Surrogate-model predictions

ML-estimated HSE06 predicts that Re on W's site next to interstitial Co in 2H-WSe2 (space group P63/mmc) has a binding energy (positive if they attract) (Fermi level at the conduction band's bottom) of 0.46 eV.
ML-HSE06 predicts that the Nb-Hf pair (Nb_Ga–Hf_Ga) in hexagonal gallium nitride has a binding energy (positive if they attract) (Hf_Ga(+1) + Nb_Ga(0) + e⁻ → Hf_Ga–Nb_Ga(0)) of 0.34 eV.
surrogate HSE06 predicts that the F-W pair (Fᵢ–W_Sc) in cubic scandium oxide (space group Ia-3) has a binding energy (positive if they attract) (W_Sc(-1) + F_i(-1) → W_Sc–F_i(-2)) of 0.02 eV.
estimated HSE06 gives the Na-Fe pair (Naᵢ–Fe_Ga) in β-gallium oxide (space group C2/m) a binding energy (positive if they attract) (Fe_Ga(-1) + Na_i(+1) → Fe_Ga–Na_i(0)) of 0.67 eV.